Surrogate-model predictions

[ML-estimated HSE06] ZnTe [F-43m], Zn-site Mo with an adjacent Zn vacancy in charge state -3, zinc-blende: migration barrier = 1.55 eV
[estimated HSE06] tetragonal SrTiO3, Hf_Sr-Te_O pair (remark: shallow levels aren't counted): +8/+6 level, VBM-referenced = 0.66 eV
[surrogate r2SCAN] NiSi2 [Fm-3m], O_Si–V_Si pair, fluorite-type: activation energy for migration = 1.62 eV
[ML-predicted HSE06] zircon-type HfSiO4, C_O substitution paired with Ti at a Hf site: charge-conserving binding energy for C_O(-2) + Ti_Hf(-1) → C_O–Ti_Hf(-3) = -0.61 eV
[ML-HSE06] sapphire (Al2O3), complex of beryllium substituting for aluminum and molybdenum replacing an aluminum atom (remark: shallow levels aren't counted): (-1/-2) level measured from the valence band maximum = 6.76 eV
[ML-predicted HSE06] bulk 2H-MoS2, La on Mo's site next to Mg on Mo's site (remark: shallow levels aren't counted): transition level above valence band (+1/0) = 0.08 eV
[ML-predicted HSE06] bixbyite In2O3 [Ia-3], substitutional Si on the In site and substitutional S on the O site on neighbouring sites: binding energy (positive if they attract) (S_O(+6) + Si_In(+1) → S_O–Si_In(+7)) = -0.03 eV
[ML-predicted HSE06] cubic Y2O3 [Ia-3], Ta on the Y sublattice with the Li_Y substitutional defect as its nearest neighbour: binding energy (attraction positive) for Li_Y(-2) + Ta_Y(0) → Li_Y–Ta_Y(-2) = 0.32 eV